Surrogate-model predictions

ML-estimated r2SCAN+rVV10 predicts that Ca (001) in contact with HfN (001) (remark: this method has passed no lab check, and failed one on pairs that react) has an interfacial cleavage energy of 1.38 J/m^2.
ML-estimated r2SCAN+rVV10 predicts that the PtCoO₂ (0001)/TaSb₂ (201̄) interface has a work of separation (WoS) of 3.96 J/m^2.
ML-estimated r2SCAN+rVV10 predicts that the TbZn (111)/Zn (0001) interface has a work of separation (WoS) of 2.11 J/m^2.
ML-estimated r2SCAN+rVV10 predicts that the V (110)/KGa₃ (112) interface (remark: this method failed a lab check: work of separation) has a work of separation (WoS) of 2.68 J/m^2.
ML-estimated r2SCAN+rVV10 gives R-3m PdCoO2(01-12) on P212121 BaGeO3(001) (remark: this method failed a lab check: work of separation) a work of separation (WoS) of 0.8 J/m^2.
ML-estimated r2SCAN+rVV10 gives K (110) in contact with Nb₂O₅ (100) (remark: this method failed a lab check: a work of adhesion's change between two substrates) an interfacial cleavage energy of 1.15 J/m^2.
ML-estimated r2SCAN+rVV10 gives NiAl (110) in contact with TaN-ended Ta₂N (101̄1) (remark: this method has passed no lab check, and failed one on pairs that react) an interfacial cleavage energy of 2.63 J/m^2.
ML-estimated r2SCAN+rVV10 gives the As₂Te₃ (001)/SbI₃ (011̄2) interface a work of separation (WoS) of 0.23 J/m^2.
ML-estimated r2SCAN+rVV10 predicts that Cmcm SrSn(001) on P63/mmc Tm(10-11) has a work of separation (WoS) of 1.62 J/m^2.
ML-estimated r2SCAN+rVV10 gives Im-3m Nb(100) on Fm-3m Al(110) a work of separation (WoS) of 3.83 J/m^2.
ML-estimated r2SCAN+rVV10 gives the IrO₂ (100)/NdHg (110) interface a work of separation (WoS) of 4.32 J/m^2.
ML-estimated r2SCAN+rVV10 predicts that Pt (001) in contact with Ta₂Si (112) (remark: this method has passed no lab check, and failed one on pairs that react) has an interfacial cleavage energy of 5.11 J/m^2.
ML-estimated r2SCAN+rVV10 gives the Li₂PdO₂ (011)/Ba₃V₂O₈ (0001) interface a work of separation (WoS) of 1.04 J/m^2.
ML-estimated r2SCAN+rVV10 predicts that P4132 Mo3Al2C(100) on P63/mmc Hf(10-10) has a work of separation (WoS) of 4.53 J/m^2.
ML-estimated r2SCAN+rVV10 gives the HgIn (011̄2)/CaO (100) interface (remark: this method failed a lab check: work of separation) a work of separation (WoS) of 0.61 J/m^2.
ML-estimated r2SCAN+rVV10 gives the LiPd (101̄1)/Ti₃O (101̄0) interface a work of separation (WoS) of 2.69 J/m^2.
ML-estimated r2SCAN+rVV10 gives Fm-3m TbTe(100) on Pm-3m FeRh(100) a work of separation (WoS) of 2.5 J/m^2.
ML-estimated r2SCAN+rVV10 gives the CuAl (001)/K₃Sb (0001) interface (remark: this method failed a lab check: work of separation) a work of separation (WoS) of 1.02 J/m^2.
ML-estimated r2SCAN+rVV10 predicts that the ZrN (100)/Mo₃Te₄ (101̄1) interface has a work of separation (WoS) of 1.5 J/m^2.
ML-estimated r2SCAN+rVV10 gives the ScGe₂ (021)/Pt (100) interface a work of separation (WoS) of 4.08 J/m^2.
ML-estimated r2SCAN+rVV10 predicts that the Ac₂O₃ (0001)/Cs₂Se₃ (110) interface has a work of separation (WoS) of 0.92 J/m^2.
ML-estimated r2SCAN+rVV10 gives the ThNi₂ (0001)/Al (110) interface a work of separation (WoS) of 4.12 J/m^2.
ML-estimated r2SCAN+rVV10 gives the Hf₃Ge₂ (110)/GaSe (0001) (P6₃/mmc) interface (remark: this method failed a lab check: work of separation) a work of separation (WoS) of 1.16 J/m^2.
ML-estimated r2SCAN+rVV10 predicts that the InN (112̄0)/CuCrO₂ (011̄2) interface has a work of separation (WoS) of 1.46 J/m^2.